Formula; Theory; Remark; Interface separation energy [J/m²]
Fm-3m TaC(100) on P4/mmm CuAu(001); ML-r2SCAN+rVV10; this method failed a lab check; 2.70
P4/nmm NdOCl(001) on Pnma GdGaO3(100); ML-r2SCAN+rVV10; this method failed a lab check; 0.85
Fm3̄m Al(110) grown on I4₁/amd CaCrO₄(100); ML-r2SCAN+rVV10; this method failed a lab check; 1.45
P6₂22 TaGe₂(0001) grown on P3̄m1 SrMg₂Bi₂(0001); ML-r2SCAN+rVV10; this method failed a lab check; 1.36
R3̄m PtTe(0001) grown on Cmcm DyCl₃(010); ML-r2SCAN+rVV10; this method failed a lab check; 0.23
Fm-3m LiBr(100) on F-43m BeSe(110); ML-r2SCAN+rVV10; this method failed a lab check; 0.26
Fm-3m NaCl(100) on C2/m CuAl(001), fit 4; ML-r2SCAN+rVV10; this method failed a lab check; 0.50
I4/m Ba₂CaWO₆(001) grown on I4/mmm Ca₄Sb₂O(001); ML-r2SCAN+rVV10; this method failed a lab check; 1.25
I4̄2d CdSiAs₂(101) grown on P4₂/mnm MgF₂(100); ML-r2SCAN+rVV10; this method failed a lab check; 0.26
Cmce LaOS(110) grown on C2/m Al₂O₃(100); ML-r2SCAN+rVV10; this method failed a lab check; 0.58
P4/mmm MnIr(112) grown on Fm3̄m SrO(100); ML-r2SCAN+rVV10; this method failed a lab check; 1.49
P2₁/m TiS₃(001) grown on Fm3̄m TiC(100); ML-r2SCAN+rVV10; this method failed a lab check; 0.53
Fm3̄m SrO(100) grown on Pm3̄n V₃Ge(100); ML-r2SCAN+rVV10; this method failed a lab check; 1.59
Pm3̄m NdB₆(111) grown on Fm3̄m LuS(100); ML-r2SCAN+rVV10; this method failed a lab check; 1.31
C2/m Pt₃Si(101̄) grown on I4̄2d CuGaS₂(110); ML-r2SCAN+rVV10; this method failed a lab check; 1.46
P6₃/mmc Nb₂GaC(0001) grown on C2/c GdNbO₄(110); ML-r2SCAN+rVV10; this method failed a lab check; 1.55